Sc (Im-3m), dilute solid solution of rhodium by ML-r²SCAN => solution enthalpy referenced to the pure solute element -1.49 eV
ZnTe (001) with a Ta2Co overlayer by ML-r²SCAN => areal energy density of the interface 1.10 J m-2
amorphous Al2O3 with an Al3Cd overlayer, interfacial oxygen 2 nm⁻² by ML-r²SCAN (remark: a learned potential made the glass) => unrelaxed W_sep 2.01 J m-2
AsS (Fm-3m) by ML-r²SCAN => modulus of rigidity 34.3 GPa
AcYbTh6Ru8 (P1) by ML-r²SCAN => Drude plasma energy ħΩ_p 2.51 eV
Cs3PbI5 (Pnma) by ML-r2SCAN+rVV10 => mh 3.4 m₀
Y2Au4InAl3(111) slab (P-4m2) by ML-r²SCAN => workfunction 4.06 eV
amorphous Si76Hf14P10 oxynitride with 16% N by ML-r2SCAN+rVV10 (remark: a learned potential made the glass) => elastic modulus 89 GPa
Zr4Sc15Te17Se3(11-20) slab (R3m) by ML-r²SCAN => workfunction 3.64 eV
SnCd7S8 (R3m) by ML-r2SCAN+rVV10 => average linear thermal expansion coefficient at 300 K 3.7 ppm/K
Mn4Co2Ge3Te15 (Imm2) by ML-HSE => estimated bandgap energy 0.00 eV
YS3 homobilayer by ML-r2SCAN+rVV10 (remark: this method failed a lab check) => work of separation 0.328 J m-2